In place of calculations or measurements, all entries below give a machine-learned model's estimate of what the named method would yield. Some random noise has been added.

The short answer is that the estimated r²SCAN segregation energy for F at an interstitial site at the interface that Si(111) forms with V3Ge (remark: an idealized interface) is -0.66 eV.
Evaluating the segregation energy (best interface site versus semiconductor bulk, negative values favour pile-up) for the In/Si(111) heterointerface hosting the Ga_Si substitutional defect (remark: an idealized interface) with estimated r²SCAN gives -0.91 eV.
Density functional theory with estimated HSE06 puts the association energy (energy cost of separating the pair) for neutral defects for Te at the C position adjacent to interstitial Cr (Te_C–Crᵢ) in 4H-carborundum at 0.1 eV.
The estimated r²SCAN+rVV10 number for the interfacial work of separation (both surfaces relaxed, impurity retained by the one that binds it more strongly) of a film of Bi(0001) on MoSi2(101) (molybdenum disilicide structure) with C at 2/3 monolayer coverage at the interface (remark: this method has passed no lab check, and failed one on pairs that react) is 0.9 J/m².
With estimated HSE06, the pair binding energy for neutral defects (positive if bound) for the P$_\text{N}$–Hf$_\text{i}$ complex in sinoite (disilicon dinitride oxide) is 1.2 eV.
At the estimated r²SCAN level, the energy of segregation (dopant at the optimal interface site minus dopant in the semiconductor) for an extra vanadium atom between lattice sites located at the Si(100)/HfNi2Si2 (relaxed from COD 1539240) boundary (remark: an idealized interface) is -1.8 eV.
Q: What is the estimated r²SCAN segregation energy (dopant energy at the best interface site minus that inside the semiconductor) for the Mg-on-Si substitution located at the Si(100)/YB2 boundary (remark: an idealized interface)? A: about -2.7 eV.
